Crystal & Method & Remark & Result \\
\hline
LaInO$_{3}$/LaAl$_{0.75}$Lu$_{0.25}$O$_{3}$ heterojunction (substrate: BaSnO$_{3}$(001)) & an ML model of a dielectric-dependent hybrid + spin-orbit coupling & this method failed a lab check & band offset CBM(LaAl$_{0.75}$Lu$_{0.25}$O$_{3}$) − CBM(LaInO$_{3}$) 1.13 eV \\
Ba0.5Sr0.5HfO3/Sr0.5Pb0.5HfO3 on KTa0.5Nb0.5O3(001) & an ML model of a dielectric-dependent hybrid + spin-orbit coupling & this method failed a lab check & band offset CBM(Sr$_{0.5}$Pb$_{0.5}$HfO$_{3}$) − CBM(Ba$_{0.5}$Sr$_{0.5}$HfO$_{3}$) -0.92 eV \\
NaTaO$_{3}$/CaSnO$_{3}$ heterojunction (substrate: LaScO$_{3}$(001)) & an ML model of a dielectric-dependent hybrid + spin-orbit coupling & this method failed a lab check & band offset CBM(CaSnO$_{3}$) − CBM(NaTaO$_{3}$) -0.02 eV \\
β-Al0.25In0.25Ga1.5O3/β-Al0.75Ga1.25O3 on β-Ga2O3(−201) & an ML model of a dielectric-dependent hybrid + spin-orbit coupling & this method failed a lab check & band offset CBM(β-Al$_{0.75}$Ga$_{1.25}$O$_{3}$) − CBM(β-Al$_{0.25}$In$_{0.25}$Ga$_{1.5}$O$_{3}$) 0.46 eV \\
KNbO$_{3}$/LaLuO$_{3}$ heterojunction (substrate: Ba$_{0.5}$Pb$_{0.5}$TiO$_{3}$(001)) & an ML model of a dielectric-dependent hybrid + spin-orbit coupling & this method failed a lab check & band offset CBM(LaLuO$_{3}$) − CBM(KNbO$_{3}$) 3.95 eV \\
PbTiO$_{3}$/PbSnO$_{3}$ heterojunction (substrate: SrHf$_{0.25}$Ti$_{0.75}$O$_{3}$(001)) & an ML model of a dielectric-dependent hybrid + spin-orbit coupling & this method failed a lab check & band offset CBM(PbSnO$_{3}$) − CBM(PbTiO$_{3}$) 0.25 eV \\
PbZr0.25Sn0.75O3/AgSbO3 on PbZrO3(001) & an ML model of a dielectric-dependent hybrid + spin-orbit coupling & this method failed a lab check & band offset CBM(AgSbO$_{3}$) − CBM(PbZr$_{0.25}$Sn$_{0.75}$O$_{3}$) -2.64 eV \\
Na$_{0.5}$Ag$_{0.5}$NbO$_{3}$/La$_{0.5}$Y$_{0.5}$Al$_{0.25}$Sc$_{0.75}$O$_{3}$ heterojunction (substrate: NdGaO$_{3}$(001)) & an ML model of a dielectric-dependent hybrid + spin-orbit coupling & this method failed a lab check & band offset CBM(La$_{0.5}$Y$_{0.5}$Al$_{0.25}$Sc$_{0.75}$O$_{3}$) − CBM(Na$_{0.5}$Ag$_{0.5}$NbO$_{3}$) 3.28 eV \\
SrZrO$_{3}$/KTaO$_{3}$ heterojunction (substrate: NdScO$_{3}$(001)) & an ML model of a dielectric-dependent hybrid + spin-orbit coupling & this method failed a lab check & band offset CBM(KTaO$_{3}$) − CBM(SrZrO$_{3}$) -1.85 eV \\
SrHf$_{0.5}$Ti$_{0.5}$O$_{3}$/LaScO$_{3}$ heterojunction (substrate: SrHf$_{0.25}$Ge$_{0.75}$O$_{3}$(001)) & an ML model of a dielectric-dependent hybrid + spin-orbit coupling & this method failed a lab check & band offset CBM(LaScO$_{3}$) − CBM(SrHf$_{0.5}$Ti$_{0.5}$O$_{3}$) 1.69 eV \\
K0.5Ag0.5NbO3/LaAl0.25Sc0.75O3 on PbZrO3(001) & an ML model of a dielectric-dependent hybrid + spin-orbit coupling & this method failed a lab check & band offset CBM(LaAl$_{0.25}$Sc$_{0.75}$O$_{3}$) − CBM(K$_{0.5}$Ag$_{0.5}$NbO$_{3}$) 3.03 eV \\
PbSn$_{0.5}$Ti$_{0.5}$O$_{3}$/LaScO$_{3}$ heterojunction (substrate: AgNbO$_{3}$(001)) & an ML model of a dielectric-dependent hybrid + spin-orbit coupling & this method failed a lab check & band offset CBM(LaScO$_{3}$) − CBM(PbSn$_{0.5}$Ti$_{0.5}$O$_{3}$) 2.26 eV \\